Working with Ca₀.₀₅Sr₀.₉₅Mn₂Sb₂? Remember its ML-estimated band gap energy is 0.72 eV. Working with KIrO₄? Remember its ML-estimated formation energy is -0.97 eV/atom.